The numbers that follow are not calculations or measurements: all are machine-learned estimates of what the specified method would give. Some random noise has been added.

Question: For an interstitial sulfur atom at the buried interface of Ni2Si-covered Ge(111) (remark: an idealized interface), what is the segregation energy (dopant energy at the best interface site minus that inside the semiconductor) in ML-predicted r²SCAN? Answer: -2.3 eV.
Note on the P_Si substitutional defect at the SiGe(110) face beneath a layer of NbC (remark: an idealized interface): dopant segregation energy (positive if the dopant prefers the semiconductor interior to every interface site) with ML-predicted r²SCAN is -1.8 eV.
With exchange and correlation described by ML-predicted r²SCAN, the bulk-to-interface segregation energy for aluminum substituting for Ge where a-La2O3 meets Ge(001) (remark: an idealized interface; a learned potential made the glass) is about -2.91 eV.
For sulfur on the Ge sublattice at the YSi (CrB type)/Ge(110) interface (remark: an idealized interface), the segregation energy (energy change on moving the dopant from inside the semiconductor to its most stable interface site) at the ML-predicted r²SCAN level of theory is -3.65 eV.
For interstitial chlorine at the interface that Ge(110) forms with TaSi2 (CrSi2 type) (remark: an idealized interface), the segregation energy (energy change on moving the dopant from inside the semiconductor to its most stable interface site) expected from ML-predicted r²SCAN is -3.08 eV.
ML-predicted r²SCAN | the Co_i defect at an interface site in the ZrPt3 (relaxed from COD 1522858)/Si(111) stack (remark: an idealized interface) | interfacial dopant segregation energy | -2.4 eV
Question: For the fluorine interstitial placed at the Ta-on-Si(110) interface (remark: an idealized interface), what is the solute segregation energy (energy with the dopant at its preferred interface site less that with it in the semiconductor) in ML-predicted r²SCAN? Answer: about -1.2 eV.
If ML-predicted r²SCAN is used for substitutional carbon on the Si site located at the Si(001)/Sc boundary (remark: an idealized interface), the resulting dopant segregation energy is about -0.7 eV.
We consider the tantalum interstitial at the boundary between SiGe3(001) and a film of a-Hf0.7Ga0.3O1.85 (remark: an idealized interface; a learned potential made the glass), for which the ML-predicted r²SCAN dopant segregation energy is -4.8 eV.
For beryllium on the Si sublattice located at the SiGe(001)/Hf5Ge3 boundary (remark: an idealized interface), the energy of segregation (dopant at the optimal interface site minus dopant in the semiconductor) expected from ML-predicted r²SCAN is about -1.7 eV.
ML-predicted r²SCAN predicts the interfacial segregation energy (energy at the preferred interface site, taking the semiconductor interior as zero) for a substitutional magnesium atom placed at the a-AlO1.29N0.14-on-Si(001) interface (remark: an idealized interface; a learned potential made the glass) to be -2.29 eV.
Checked the ML-predicted r²SCAN segregation energy (final minus initial energy as the dopant leaves the semiconductor interior for the best interface site) for a single zirconium interstitial at the boundary between Ge(001) and a film of Yb3Si5 (AlB2 type with ordered vacancies) (remark: an idealized interface) and got -1.5 eV.
The predicted minimum segregation energy (interface minus semiconductor interior, at the most favourable site) for a single tin atom replacing Si placed at the VGe2 (CrSi2 type)-on-SiGe(001) interface (remark: an idealized interface), using ML-predicted r²SCAN, is -0.30 eV.
Note that the ML-predicted r²SCAN interfacial segregation energy for the aluminum interstitial at the interface of Si(111) with an overlayer of LaGe (relaxed from COD 7222537) (remark: an idealized interface) is -2.7 eV.
